Surrogate-model predictions

At the ML-estimated r2SCAN+rVV10 level, Nb(110) on WC-ended W2C(110) (ζ-Fe2N structure) (remark: this method has passed no lab check, and failed one on pairs that react) shows a work of interfacial separation per unit area of 4.9 J/m2.

At the ML-estimated r2SCAN+rVV10 level, P4/mmm FePd(101) on a C2/m As2Te3(001) substrate (remark: this method failed a lab check: work of separation) shows an interface separation energy of 1.7 J/m2.

At the ML-estimated r2SCAN+rVV10 level, Al(001) on top of corundum-structured Al2O3(01−12) (remark: this method failed a lab check: a work of adhesion's change between two substrates) shows a work of interfacial separation per unit area of 1.1 J/m2.

At the ML-estimated r2SCAN+rVV10 level, Fm-3m TaC(100) on a Fm-3m Co2FeAl(110) substrate shows an interface separation energy of 2.7 J/m2.

According to ML-estimated r2SCAN+rVV10, Pm-3m HoHg(100) on Cmcm Zr3AlN(010) has an interface separation energy of 3.2 J/m2.

According to ML-estimated r2SCAN+rVV10, P-62m TaN(10-11) on Fm-3m Ir(110) has an interface separation energy of 4.3 J/m2.

At the ML-estimated r2SCAN+rVV10 level, I4/mmm In(101) on a P-3m1 SrMg2As2(10-11) substrate (remark: this method failed a lab check: work of separation) shows an interface separation energy of 0.7 J/m2.

At the ML-estimated r2SCAN+rVV10 level, Pm-3m TiIr3(110) on an I-42d ZnSnP2(110) substrate (remark: this method failed a lab check: work of separation) shows an interface separation energy of 3.9 J/m2.